Estimates from a network trained on simulations for real and hypothetical materials (not first-principles results)

We ran ML-hybrid DFT (HSE06) on a vacant Ga site in Ga₈As₇P (#216) (remark: further charges may be stable) and found that its donor ionization energy (+1/0) is 1.13 eV.
We ran ML-r2SCAN+rVV10 with HSE06 band edges on I on the S site in Ra₃SiS (#62) (remark: further charges may be stable) and found that its donor ionization energy (+1/0) is 0.00 eV.
When Si on the Al site in Al₂ZnGeN₄ (#121) is calculated with ML-DD-RSH-CAM (remark: further charges may be stable), the donor ionization energy (+1/0) is 0.18 eV.
When Cl on the O site in HgAc₂O₄ (#12) is calculated with ML-r2SCAN with HSE06 band edges (remark: further charges may be stable), the donor ionization energy (+1/0) is 0.75 eV.
When Sr on Ba's site in BaMoO4 (P21/c) is calculated with ML-r2SCAN with HSE06 band edges (remark: further charges may be stable), the donor ionization energy (+1/0) is 4.77 eV.
When Y on the Sr site in MgTm₂SrAsPSe₂ (#160) is calculated with ML-r2SCAN+rVV10 with HSE06 band edges (remark: further charges may be stable; 4f levels left out), the donor ionization energy (+1/0) is 0.02 eV.
When a vacant O site in Sc₂KO₂N (#164) is calculated with ML-r2SCAN with HSE06 band edges (remark: further charges may be stable), the donor ionization energy (+1/0) is 0.88 eV.
We ran ML-hybrid DFT (HSE06) on Se on the Cl site in TaI₂Cl₂ (#71) (remark: further charges may be stable) and found that its donor ionization energy (+1/0) is 1.44 eV.
We ran ML-hybrid DFT (HSE06) on a H interstitial defect in HfMgN₂ (#141) (remark: further charges may be stable) and found that its donor ionization energy (+1/0) is 0.00 eV.
We ran ML-hybrid DFT (HSE06) on a S self-interstitial in Cd₄SeS₃ (#160) (remark: further charges may be stable) and found that its donor ionization energy (+1/0) is 1.48 eV.
We ran ML-hybrid DFT (HSE06) on a F self-interstitial in WCsF₄ (#62) (remark: further charges may be stable) and found that its donor ionization energy (+1/0) is 3.85 eV.
When a H interstitial defect in boron arsenide (#216) is calculated with ML-r2SCAN with HSE06 band edges (remark: further charges may be stable), the donor ionization energy (+1/0) is 1.15 eV.